Surrogate-model predictions

monoclinic HfO2 in P21/c, Te on the O sublattice and a vacancy on the Hf sublattice on neighbouring sites by estimated HSE06 → pair binding energy at total charge -4 2.5 eV
wurtzite GaN in P63mc, nearest-neighbor pair of a Na atom at an interstitial site and a Be atom occupying a Ga site by ML-predicted HSE06 → binding energy for Be_Ga(-1) + Na_i(+1) → Be_Ga–Na_i(0) 0.85 eV